# Predictions of a model fitted to DFT for known or invented materials (not simulated directly)

Calculations on ZnCaTe2 [P-42_1m, No. 113] with ML-DFT (r2SCAN) yield a shear modulus μ of 19.1 GPa.

Calculations on a LaNi3 contact to AlN (10-10) with ML-r²SCAN with HSE06 band edges (remark: this method failed a lab check) yield a Schottky barrier height for electrons of 2.78 eV.

With ML-DFT (r2SCAN), we obtain for SrZrP2 [R-3m] a formation energy per atom of -1.43 eV per atom.

With ML-r²SCAN+rVV10, we obtain for Si2N2O (110) with a CsF (100) overlayer, fit 2 (remark: this method failed a lab check) a work of separation of 1.37 J m-2.

With ML-r²SCAN+D4, we obtain for Li8Ti4S3O18 [P21] (remark: without LO-TO splitting) a top zone-centre optical mode of 1073 1/cm.

With ML-r²SCAN+rVV10, we obtain for Se17H11BrO2 [Pm, No. 6] an effective mass of holes of 3.21 mₑ.

With ML-DFT (r2SCAN), we obtain for a (114) slab of Bi4Pt4Ba3 [Immm, No. 71] a workfunction of 3.44 eV.

Calculations on TaBa3Si6P2N15 [P1, No. 1] with ML-hybrid DFT (HSE06) yield an estimated electronic band gap of 3.39 eV.

Calculations on SrCdS2 [R3m] with ML-HSE06+D3 yield an estimated electronic band gap of 2.59 eV.

Calculations on SnLa4I5 [C2/m, No. 12] with ML-hybrid DFT (HSE06) yield an estimated electronic band gap of 0.00 eV.

With ML-DD-r²SCANH, we obtain for Cs2O [Fm-3m] an estimated electronic band gap of 3.42 eV.

Calculations on Fe3PaO7 [Cmcm] with ML-r²SCANh (remark: without LO-TO splitting) yield a top zone-centre optical mode of 766 1/cm.

Calculations on the (010) surface of La3CAs [Cmcm] with ML-DFT (r2SCAN) yield a workfunction of 3.14 eV.

With ML-r²SCAN+U, we obtain for CoBa2TeO6 [Fm-3m, No. 225] (remark: without LO-TO splitting) a top zone-centre optical mode of 693 1/cm.

With ML-DFT (r2SCAN), we obtain for a dilute Ga solute in Hf (hafnium) [P6_3/mmc, No. 194] a solution enthalpy referenced to the pure solute element of -0.61 eV.

With ML-DFT (r2SCAN), we obtain for a (0001) slab of Ru3YAs2 [P6/mmm, No. 191] a workfunction of 4.34 eV.